Machine-learning estimates, not calculations

- alpha-Al2O3 (R-3c), Fe on Al's site next to W on Al's site: surrogate HSE06 pairing energy for neutral defects (positive if bound) 1.85 eV
- 4H-silicon carbide (#186), Al–O complex (Al_C–O_C): estimated HSE06 pairing energy for Al_C′ + O_C× → (Al_C-O_C)′ (positive if bound) 1.12 eV
- monoclinic ordered Hf₀.₅Zr₀.₅O₂ (#7), Lu–W complex (Lu_Hf–W_Zr), ordered arrangement of the alloy atoms: ML-predicted HSE06 pairing energy for Lu_Hf′ + W_Zr• → (Lu_Hf-W_Zr)× (positive if bound) 0.32 eV